Machine-learning estimates, not calculations

According to ML-estimated r2SCAN+rVV10, cubic La(100) on InTaO4(110) (remark: this method failed a lab check: work of separation) has an ideal work of separation of 3.01 J/m^2.
At the ML-estimated r2SCAN+rVV10 level, VTc(110) on YPt2(110) shows an ideal work of separation of 4.29 J/m^2.
According to ML-estimated r2SCAN+rVV10, ZrMo2(111) on NbRh3(111) has an ideal work of separation of 5.48 J/m^2.
At the ML-estimated r2SCAN+rVV10 level, Al4C3(0001) on RbF(100) shows an ideal work of separation of 0.53 J/m^2.
At the ML-estimated r2SCAN+rVV10 level, NbB(111) on CuRhO2(10-14) (remark: this method failed a lab check: work of separation) shows an ideal work of separation of 3.58 J/m^2.
According to ML-estimated r2SCAN+rVV10, GaF3(10-14) on trigonal GeO2(01-11) has an ideal work of separation of 1.4 J/m^2.
According to ML-estimated r2SCAN+rVV10, TiAl3(101) on LaVO4(001) (remark: this method failed a lab check: work of separation) has an ideal work of separation of 1.54 J/m^2.
At the ML-estimated r2SCAN+rVV10 level, CuTe(001) on LaSeF(10-10) (remark: this method failed a lab check: work of separation) shows an ideal work of separation of 0.26 J/m^2.
At the ML-estimated r2SCAN+rVV10 level, IrO2(101) on ZnGa2Se4(100) (remark: this method failed a lab check: work of separation) shows an ideal work of separation of 0.58 J/m^2.
According to ML-estimated r2SCAN+rVV10, Pt3Sn(111) on TaN(10−10) (tungsten carbide structure) (remark: this method has passed no lab check, and failed one on pairs that react) has an ideal work of separation of 1.57 J/m^2.
According to ML-estimated r2SCAN+rVV10, Pm-3m RuAl(100) on F-43m InP(100) (remark: this method failed a lab check: work of separation) has an ideal work of separation of 4.96 J/m^2.
At the ML-estimated r2SCAN+rVV10 level, a Bi(0001)/CeO2(110) stack (remark: this method failed a lab check: a work of adhesion's change between two substrates) shows an ideal work of separation of 0.47 J/m^2.